Estimates, from a fitted model

For each compound: ML-estimated band gap energy [eV]; ML-estimated electronic dielectric constant; ML-estimated thermal conductivity κ [W/(cm K)]
Li₀.₀₂Ni₀.₉₈F: 2.8 3.60 0.213
RuSi₀.₂₂Ge₀.₇₈: 0.17 28.2 0.0482
Na₂.₄AgTl₀.₆S₂: 2.2 4.88 0.0069
Ba₂CaO₂: 1.0 6.0 0.0426
InCeCa₂Se₅: 2.0 6.1 0.0097
GaP₀.₈₅As₀.₁₅: 2.1 9.3 0.257
InS0.44Te0.56: 0.9 12.0 0.0098
P₄RuF₄ (P1, triclinic): 2.3 4.93 0.0366
ZrHgAg₂Se₄: 1.3 9.1 0.00375
Ga₂BAs₃O₁₂: 5.1 2.83 0.0487
C2/c Li2Ti0.97V0.03O3: 3.2 4.40 0.0287
Eu2C4SeCl2O9: 2.8 3.30 0.0335
Sm₂₅S₄₉H₃₃: 2.8 5.8 0.0176
Al₀.₄Ga₂.₆Fe: 0.38 21.3 0.0434
Ho₂.₃₁TaRh₀.₆₉O₇ (C222₁, orthorhombic): 2.5 4.70 0.0172
AgHg2In0.8Ga0.2Se4: 0.51 9.0 0.0068
ScNiBO₄: 3.9 3.71 0.061
InZnLiS₃: 3.4 4.69 0.0386
GeCl (F-43m, cubic): 2.7 4.99 0.0153
Cu₄CaSi₂Se₆: 2.1 7.4 0.0078
Ir₀.₀₅Pb₀.₉₅O₂: 1.7 7.0 0.082
WFe₃Nb₆Sr₉S₂₉: 0.9 7.5 0.0092
Bi₃In₂Ca₃S₆Br₉: 2.1 5.7 0.0062
Re₂Ba₆P₆O: 0.51 9.2 0.0101
CsSnCl₂.₉₃Br₀.₀₇: 2.7 4.16 0.0069
Sc2(TeO4)3: 3.5 4.05 0.080
K₂PdBr₁.₅Cl₂.₅ (P4/mmm, tetragonal): 1.8 2.86 0.0113
InSiAgSe₄: 2.2 6.7 0.0075
Sn₀.₉₆₂La₀.₀₃₈O₂: 3.9 3.95 0.51
Sn₄TeBr₆: 2.3 7.3 0.00473
BaNdCoO4: 1.7 4.85 0.0228
CuAl₀.₉₂Ga₀.₀₈Cl₄: 4.2 2.76 0.0072